Machine-learning estimates, not calculations

Task: estimate the ML-estimated r²SCAN+rVV10 result for hexagonal TaSi₂ (0001) covered by orthorhombic ScGe₂ (021).
Answer: work of separation 2.68 J/m²

Q: What does ML-estimated r²SCAN+rVV10 give for cubic Tl₂PtCl₆ (111) covered by cubic ScAl₃ (111) (remark: this method failed a lab check: work of separation)?
A: The work of separation is 1.28 J/m².

Q: What does ML-estimated r²SCAN+rVV10 give for Fm-3m Co(100) on Fm-3m Rb2TeCl6(110) (remark: this method failed a lab check: work of separation)?
A: The work of separation is 0.69 J/m².

Task: estimate the ML-estimated r²SCAN+rVV10 result for tetragonal CuAl₂ (211) covered by CaCu5-type YCo₅ (11-21).
Answer: work of separation 3.7 J/m²

Q: What does ML-estimated r²SCAN+rVV10 give for CrB-type TaB (010) covered by cubic ZrRh₃ (110)?
A: The work of separation is 5.59 J/m².

Q: What does ML-estimated r²SCAN+rVV10 give for fcc Ac (111) covered by orthorhombic Pt₂Ge₃ (001)?
A: The work of separation is 2.57 J/m².

Task: estimate the ML-estimated r²SCAN+rVV10 result for I4/mmm TiAl3(001) on R-3m KLaO2(0001) (remark: this method failed a lab check: work of separation).
Answer: work of separation 0.56 J/m²

Task: estimate the ML-estimated r²SCAN+rVV10 result for cubic ScS (100) covered by orthorhombic IrSi (011).
Answer: work of separation 2.12 J/m²

Q: What does ML-estimated r²SCAN+rVV10 give for perovskite YCrO₃ (001) covered by orthorhombic Pd₃S (001) (remark: this method failed a lab check: work of separation)?
A: The work of separation is 1.44 J/m².

Q: What does ML-estimated r²SCAN+rVV10 give for P63/mmc NbSe2(0001) on Pnma MoGe2(100)?
A: The work of separation is 0.95 J/m².

Task: estimate the ML-estimated r²SCAN+rVV10 result for Fm-3m Pt(100) on P63/mmc Cd(0001).
Answer: work of separation 3.37 J/m²

Task: estimate the ML-estimated r²SCAN+rVV10 result for F-43m BeS(110) on C2/m HgCdO2(100).
Answer: work of separation 1.07 J/m²